Machine-learning estimates, not calculations

Crystal; Space group; System; Theory; Remark; Result
2H-WS2; P63/mmc; Ca on W's site next to Si on W's site; surrogate HSE06; -; binding energy (positive if they attract) (Ca_W(-1) + Si_W(-1) → Ca_W–Si_W(-2)) 0.67 eV
SiGe; No. 216; interstitial Fe (Fe(i)) diffusion, ordered zinc-blende, charge state +2; surrogate r2SCAN; -; migration barrier 0.73 eV
hexagonal La2O3; -; N(i)–Hf(La) pair; surrogate HSE06; shallow levels aren't counted; transition level above valence band (+2/0) 2.45 eV
monoclinic HfO2; No. 14; Fe(i)–Si(Hf) pair; estimated HSE06; -; binding energy (positive if they attract) (between neutral defects) 1.25 eV
c-Si; -; Cr(i)–N(Si) pair; ML-predicted HSE06; shallow levels aren't counted; transition level below conduction band (+1/0) 0.91 eV
sapphire (Al2O3); -; Cu(i)–Sn(Al) pair; ML-HSE06; shallow levels aren't counted; transition level above valence band (0/-2) 7.39 eV
HfZrO4; No. 7; interstitial Lu (Lu(i)) diffusion, ordered ferroelectric, charge state +3; ML-estimated HSE06; -; migration barrier 2.42 eV
InGaZnO4; No. 10; Fe(i)–Zn(Ga) pair, an ordered alloy; ML-estimated HSE06; -; binding energy (positive if they attract) (Fermi level at mid-gap) 1.24 eV
Ir; No. 225; interstitial B (B(i)) diffusion, fcc; estimated r2SCAN; -; migration barrier 1.31 eV
beta-Ga2O3; No. 12; Mn(i)–H(i) pair; surrogate HSE06; -; binding energy (positive if they attract) (Fermi level at mid-gap) -0.61 eV
tetragonal GeO2; -; Na(i)–Mn(i) pair; estimated HSE06; -; binding energy (positive if they attract) (Fermi level at the valence band's top) -1.09 eV
C; No. 227; K(i)–K(i) pair; ML-HSE06; -; binding energy (positive if they attract) (between neutral defects) 0.52 eV
Y2O3; Ia-3; S migration by the interstitial mechanism, bixbyite, charge +2; surrogate r2SCAN; -; migration barrier 1.56 eV
cuprite (Cu2O); -; Te(O)–Mg(Cu) pair; estimated HSE06; -; binding energy (positive if they attract) (between neutral defects) 0.31 eV
ZrSiO4; I41/amd; Na on Zr's site next to Sn on Si's site; ML-estimated HSE06; -; binding energy (positive if they attract) (between neutral defects) 0.49 eV
ZnTe; No. 216; interstitial Ta (Ta(i)) diffusion, zinc-blende, charge state +4; ML-r2SCAN; -; migration barrier 1.72 eV
h-BN; No. 194; Cr(i)–Mo(B) pair; ML-estimated HSE06; -; binding energy (positive if they attract) (Mo_B(+1) + Cr_i(+2) → Mo_B–Cr_i(+3)) -0.95 eV
alpha-quartz SiO2; No. 154; Cu(i)–Be(i) pair; estimated HSE06; -; binding energy (positive if they attract) (Be_i(+2) + Cu_i(+1) → Be_i–Cu_i(+3)) -1.59 eV
MgO; No. 225; V(O)–Be(Mg) pair; estimated HSE06; -; binding energy (positive if they attract) (Fermi level at the valence band's top) 0.57 eV
tetragonal SrTiO3; -; Cu(Sr)–Al(Sr) pair; ML-predicted HSE06; -; binding energy (positive if they attract) (Al_Sr(+1) + Cu_Sr(+1) → Al_Sr–Cu_Sr(+2)) 0.2 eV
4H-SiC; No. 186; O(Si)–Mg(C) pair; ML-HSE06; -; binding energy (positive if they attract) (Mg_C(0) + O_Si(+1) → Mg_C–O_Si(+1)) 3.88 eV
rutile SnO2; -; Sc(Sn)–In(Sn) pair; ML-estimated HSE06; shallow levels aren't counted; transition level above valence band (0/-1) 0.93 eV
sinoite (Si2N2O); -; Be(i)–C(N) pair; ML-predicted HSE06; -; binding energy (positive if they attract) (Fermi level at mid-gap) 3 eV
α-SnO; -; Mn(i)–Al(Sn) pair; estimated HSE06; -; binding energy (positive if they attract) (Al_Sn(-1) + Mn_i(+2) → Al_Sn–Mn_i(+1)) 1.12 eV
Pt; No. 225; migration of the Ge(Pt)–V(Pt) pair, fcc; ML-estimated r2SCAN; -; migration barrier 1.11 eV
GaAs; No. 216; interstitial Co (Co(i)) diffusion, zinc-blende, charge state +2; ML-predicted r2SCAN; -; migration barrier 0.5 eV
cubic BAs; -; V(B)–Y(B) pair; ML-HSE06; shallow levels aren't counted; transition level above valence band (-1/-2) 1.31 eV
HfSiO4; I41/amd; Al on Si's site next to Na on Si's site; ML-predicted HSE06; shallow levels aren't counted; transition level above valence band (+2/+1) 0.24 eV
wurtzite BeO; P63mc; Hf on Be's site next to Li on Be's site; ML-HSE06; shallow levels aren't counted; transition level above valence band (-1/-3) 9.27 eV
β-Si3N4; No. 176; Y(Si)–Ba(Si) pair; estimated HSE06; shallow levels aren't counted; transition level above valence band (-2/-3) 3.12 eV
GaN; No. 186; interstitial P (P(i)) diffusion, wurtzite, charge state +1; ML-estimated HSE06; -; migration barrier 1.34 eV
baddeleyite (ZrO2); -; Y(Zr)–W(Zr) pair; ML-predicted HSE06; shallow levels aren't counted; transition level above valence band (0/-1) 3.74 eV